Rough figures, taken from calculations and perturbed at random

1. polar orthorhombic HfO2 (Pca21), single Zr atom replacing Hf next to Sr occupying one Hf site: approximate HSE06 binding energy (positive if they attract) (between neutral defects) 0.33 eV
2. zinc-blende InP (F-43m), Si on In's site next to interstitial H: approximate HSE06 energy released by the reaction Si_In(+1) + H_i(+1) → Si_In–H_i(+2) 0.19 eV
3. α-quartz SiO2 (P3221), first-neighbour pair formed by S substituting for O and the Mg_Si substitutional defect: approximate HSE06 binding energy at E_F = the conduction band's bottom 0.99 eV
4. litharge-type SnO, one Y atom in place of a host Sn atom and substitutional Y on the Sn site on neighbouring sites: approximate HSE06 binding energy with pair and constituents neutral 0.19 eV
5. β-Ga2O3 (C2/m), silicon atom occupying a gallium site beside lithium replacing a gallium atom: approximate HSE06 transition level above valence band (+1/0) 1.31 eV
6. Si (Fd-3m), Mn atom at an interstitial site, q = +1, diamond-cubic, unpaired electrons: 4: approximate HSE06 diffusion barrier (in all three dimensions) 0.29 eV
7. diamond (C), nearest-neighbor pair of a V_C vacancy and substitutional B on the C sublattice: approximate HSE06 fixed-charge binding energy for B_C(-1) + v_C(+2) → B_C–v_C(+1) 2.98 eV
8. 4H-SiC, F substituting for C paired with an extra, interstitial N atom: approximate HSE06 (remark: F_C–N_i(+2) can rearrange into a lower defect; F_C–N_i can rearrange into a lower defect; N_i can rearrange into a lower defect) equilibrium binding energy at the valence band's top 1.1 eV